Surrogate-model predictions

Hf0.5Zr0.5O2 in hafnia's polar orthorhombic form, with Hf and Zr in alternate (001) planes, Ca(i)^+2 / ML-estimated r2SCAN / migration barrier 2.12 eV